Values estimated by a neural network for real and hypothetical materials (not first-principles results):

ML-r²SCAN+rVV10 with HSE06 band edges predicts that Sb_i in AuCuK4Sb2 (space group C2/m) (remark: further charges may be stable) has an ε(0/-1) − Ev of 1.0 eV. ML-r2SCAN meta-GGA gives AlCu2La2 (space group Cmmm) a ΔEf of -0.3 eV atom⁻¹. ML-r2SCAN meta-GGA predicts that In3Ag4Ge (space group Pmm2) has a ΔEf of 0.1 eV atom⁻¹. ML-r²SCAN+U gives Pt4Bi3LaO12 (space group Pm) an average electron effective mass of 1.5 m0. ML-HSE06 hybrid DFT gives amorphous Sb95Al5 oxide (remark: a learned potential made the glass) a predicted Eg (with band tails) of 3.4 eV. ML-r²SCAN with HSE06 band edges predicts that HfPt3 on AlP(001) (remark: this method failed a lab check) has an electron injection barrier of 0.7 eV. ML-r2SCAN meta-GGA gives the amorphous SiO2–Cu3Y interface (remark: a learned potential made the glass) an unrelaxed work of separation of 2.0 J/m². ML-r2SCAN meta-GGA predicts that ReCaKH9 (space group Pnma) has a ΔEf of -0.3 eV atom⁻¹. ML-r²SCAN+U gives Ca2BiRhO5 (space group P21) a predicted band gap of 1.3 eV. ML-r²SCAN+rVV10 predicts that CoFe2GaTlTe5 (space group Ima2) has an incompressibility of 30 GPa. ML-RPBE gives MnCdO3(100) (space group Pnma) a RPBE adsorption energy of O of 2.5 eV. ML-r²SCAN+D3 gives a-Ge20Sb6Si74 (remark: a learned potential made the glass) a ΔE_form of -0.4 eV atom⁻¹. ML-r2SCAN meta-GGA gives ReSi3P3 (space group R3m) an average electron effective mass of 0.4 m0. an ML model of the study of adsorption in HSE06+D4 (starting from r²SCAN's structures) predicts that the (111) surface of Li2NiGe (space group F-43m) has a HSE06+D4 adsorption energy of hydrogen of -0.6 eV. ML-r2SCAN meta-GGA predicts that Zr solute in Ti at 900 K has a grain boundary segregation free energy of -0.2 eV. ML-DFT (PBEsol) predicts that IrMoTi5La3(110) (space group Amm2) has a WF of 3.0 eV. ML-r2SCAN meta-GGA gives CdCu2SiS4(100) (space group Pmc2_1) an ionization potential of 5.2 eV. ML-r²SCAN with HSE06 band edges predicts that the PtIn2/Si(100) interface, with segregated C (remark: this method failed a lab check) has an electron injection barrier of 0.7 eV. ML-r²SCAN with HSE06 band edges gives the NbS/H-terminated diamond(100) interface (remark: this method failed a lab check) an electron injection barrier of 4.9 eV. ML-DFT (PBEsol) gives Sn3Nb (space group P4_2/mnm) a ΔEf of -0.1 eV atom⁻¹. ML-r²SCAN, quasi-harmonic to first order predicts that Cs2W2O7 (space group P21212) has a mean linear thermal expansion coefficient at room temperature from r2SCAN of 16 ×10⁻⁶ K⁻¹. ML-HSE06 hybrid DFT predicts that Al2BaNaN3 (space group C2/m) has a ΔEf of -0.9 eV atom⁻¹. ML-PBEsol+U predicts that IrFeF7 (space group Pnma) has an εs of 7. ML-r2SCAN meta-GGA gives Cu3Ta(30-31) (space group P6_3/mmc) a WF of 4.6 eV.